Estimates for ideal, clean interfaces

With surrogate r²SCAN+rVV10, we obtain for Zr3AlN(001) (Cmcm)/SrGa2Te4(010) (Cccm) (remark: this method failed a lab check: work of separation) a separation work of 1.49 J/m2.

With surrogate r²SCAN+rVV10, we obtain for a gallium(010) coating on cubic perovskite-structured potassium magnesium fluoride (110) (remark: this method failed a lab check: a work of adhesion's change between two substrates) an ideal work of separation (W_sep) of 0.34 J/m2.